Surrogate-model predictions

1. monoclinic HfO2, In_Hf-V_Hf complex: ML-predicted HSE06 (remark: shallow levels aren't counted) ε(-3/-5) − E_V 2.44 eV